Rough figures, taken from calculations and perturbed at random.

Approximate HSE06 predicts the (+2/+1) level's depth below the conduction band minimum for the vacancy–magnesium complex (VO–MgSi) in quartz (silicon dioxide) (P3₂21) (remark: the host may rearrange around Mg_Si–v_O(+2); a lower state of Mg_Si–v_O(+2) may be missing; Mg_Si–v_O(+2) may not be converged) to be about 6.67 eV.
In the case of vacancy-assisted diffusion of substitutional nitrogen on oxygen sites in yttria (Ia3̄, bixbyite, +1 charge state), the energy at the top of the highest solute-atom jump from approximate r2SCAN is about 1.19 eV.
Approximate r2SCAN predicts the impurity segregation energy (interface minus bulk In₀.₂₅Ga₀.₇₅N) for Zn replacing Ga or In at the interface of In₀.₂₅Ga₀.₇₅N grown on GaN(0001) (2.85×10¹⁴ cm⁻²) to be 0.08 eV.
For substitutional N on Ge or Si sites at the Si₀.₅Ge₀.₅/Si(111) interface (1.95×10¹⁴ cm⁻²) (remark: another sort of site lies lower; the alloy is an ordered stand-in), approximate HSE06 gives the impurity energy at the interface relative to the Si interior as about -0.24 eV.
The value we adopt for the approximate HSE06 E_bind for Fermi level in the middle of the gap (positive = bound) of Li on Ga's site next to P on N's site in wurtzite GaN (P63mc) (remark: Li_Ga–P_N can rearrange into a lower defect) is about 0.60 eV.
For the (+4/+1) level relative to the valence band maximum for the vacancy–nitrogen complex (VO–NO) in c-indium(III) oxide (remark: the host may rearrange around N_O–v_O(+4)), the approximate PBE0 value is 1.9 eV.
Turning to the zirconium–tin complex (ZrGa–SnGa) in β-gallium(III) oxide, the approximate HSE06 E_bind for neutral defects (positive = bound) amounts to about -0.40 eV.
When a (101̄2) grain boundary in Ru with a vacancy at the tight site is treated with approximate r2SCAN, the E_seg per defect is -2.2 eV.
For reference, the approximate HSE06 metastable (+3/+2) level's depth below the conduction band minimum for the silicon–sulfur complex (SiGa–SO) in β-gallium(III) oxide (C2/m) is about 2.35 eV.
System: Be migration by the interstitial mechanism in HfO2 (P21/c, monoclinic, charge +2); functional: approximate HSE06; migration energy (Em) parallel to [0 0 1]: 0.7 eV.
In approximate r2SCAN, the impurity energy at the interface relative to the Ge interior associated with Be in place of Ge or Si at the interface of Ge on Si(111) (1.95×10¹⁴ per cm²) is 0.2 eV.
If approximate r2SCAN is used for N in place of As at the interface of AlAs on GaAs(001) (1.56×10¹⁴ per cm²), the resulting impurity segregation energy (interface minus bulk GaAs) is -1.2 eV.
If approximate r2SCAN is used for Se in place of Ge or Si at the interface of Si0.5Ge0.5 on Si(111) (1.95×10¹⁴ per cm²) (remark: the alloy is an ordered stand-in), the resulting impurity segregation energy (interface minus bulk Si₀.₅Ge₀.₅) is 0.0 eV.
With exchange and correlation described by approximate r2SCAN+rVV10 with HSE06 band edges, the conduction band offset (film relative to the substrate) for cubic AlP(100)/orthorhombic Ag₂O₃(010) is 1.21 eV.
Method: approximate r2SCAN+rVV10 with HSE06 band edges; property: conduction band offset (top layer relative to the bottom layer); structure: a HfSSe/InSe van der Waals heterostructure; value: -0.68 eV.
Modelling the niobium–nitrogen complex (NbW–NSe) in 2H-tungsten diselenide (P6₃/mmc) with approximate HSE06, one finds that the (0/-1) level relative to the valence band maximum is 0.4 eV.
